Surrogate-model predictions

Si2N2O [Cmc21], Ru migration by the interstitial mechanism, orthorhombic, charge 0 by ML-estimated r²SCAN => migration barrier 0.72 eV